Surrogate-model predictions for real and hypothetical materials (not first-principles results).

| Formula | Space group | Case | Method | Remark | Result |
|---|---|---|---|---|---|
| K2SrF4 | No. 55 | (031) slab | ML-r2SCAN+D4 | - | surface energy 0.4 J/m^2 |
| Cs6Pb6Ti4Si2O21 | No. 162 | - | ML-HSE | - | optical dielectric constant 3.3 |
| junction between In0.1875Al0.125Ga0.6875As and In0.1875Al0.8125As0.375Sb0.625 on In0.75Al0.25As(001) | - | - | ML-HSE06 with spin–orbit coupling | this method failed a lab check | band offset CBM(In0.1875Al0.8125As0.375Sb0.625) − CBM(In0.1875Al0.125Ga0.6875As) 0.9 eV |
| CdZr2TeO8 | Cmmm | (110) surface, from the bulk band edges | ML-r²SCAN | - | E_vac − E_VBM 7.3 eV |